# Properties predicted by machine learning

According to ML-r2SCAN+U, Ni₂InNbO₆ (R3) (remark: without LO-TO splitting) has a highest zone-center phonon of 751 cm-1.